Output of a DFT surrogate for known or invented materials (not first-principles results).

film of Na(110) on LiGaO2(010); ML-r2SCAN+rVV10 (remark: this method failed a lab check); interfacial cleavage energy: 0.95 J/m²